Output of a DFT surrogate for real and hypothetical materials (not first-principles results)

## Al4CNSc2Ti2 (space group Pmm2)
ML-r²SCAN results
E_form: -0.82 eV atom⁻¹

## amorphous SiO2/HfO2 with an oxide layer of 75% Sn and 25% Eu
ML-r²SCAN results
remark: a learned potential made the glass; this method failed a lab check; the HfO2 is largely crystalline
threshold voltage shift: -0.118 V

## orthorhombic RuAl2(111) deposited on BiN(0001) (P63/mmc), lattice match 2
ML-r²SCAN+rVV10 with HSE06 band edges results
valence band discontinuity ΔEv (positive if higher in RuAl2): 1.26 eV

## As4Ge2HgMg (space group I-4)
ML-r²SCAN results
predicted E_gap: 0.23 eV

## Ba2FeF6 (space group Cmce)
ML-HSE06 results
predicted E_gap: 4.19 eV

## (100) Ga2O8Si2Sr surface (space group P-1)
ML-r²SCAN+rVV10 results
surface energy per unit area: 1.00 J m-2

## IrSn2 contact to 4H-SiC(0001)
ML-r²SCAN with HSE06 band edges results
remark: this method failed a lab check
Ec − EF at the interface: 1.52 eV

## (100) In2O4Pb surface (space group Ama2), from the bulk band edges
ML-HSE06 results
IP: 6.63 eV